Values estimated by a neural network for materials that may not exist (not first-principles results)

When BiLa3O4Cl4 [Pmm2] is calculated with ML-r2SCAN+SOC, the conduction-electron spin splitting is 124 meV.
We ran ML-r2SCAN on Ca2Ni2Ga3 [C2/m] and found that its smallest principal plasma frequency is 3.1 eV.
When CsTmSe2 [R-3m] is calculated with ML-r2SCAN+rVV10 shifted to the HSE06 gap, the ordinary-ray index of refraction at a wavelength of 589 nm is 2.4.
We ran ML-r2SCAN on Be3Ni4Co [P4/mmm] and found that its RMS Fermi velocity is 4.4 ×10⁵ m/s.